(0001) KBe4SbO7 surface (P6_3mc), from the bulk band edges | ML-DFT-HSE06 | CBM depth below vacuum 1.0 eV
(01-18) lithium aluminum selenide surface (R-3m), from the bulk band edges | ML-DFT-HSE06 | CBM depth below vacuum 3.6 eV
(102) BaMnAsF surface (P4/nmm), from the bulk band edges | ML-DFT-HSE06 | CBM depth below vacuum 2.0 eV
(100) silver niobate surface (P4/mbm), from the bulk band edges | ML-DFT-HSE06 | CBM depth below vacuum 4.3 eV
(100) calcium nitride fluoride surface (I4_1/amd), from the bulk band edges | ML-DFT-r2SCAN | CBM depth below vacuum 0.7 eV
SrBi2Nb2O9 (Cmc21), (100) surface, from the bulk band edges | ML-DFT-HSE06 | CBM depth below vacuum 4.8 eV
(110) MgScSbO4 surface (Imma), from the bulk band edges | ML-DFT-r2SCAN | CBM depth below vacuum 2.5 eV
ZrW2O8 (C2/c), (11-1) surface, from the bulk band edges | ML-DFT-HSE06 | CBM depth below vacuum 4.6 eV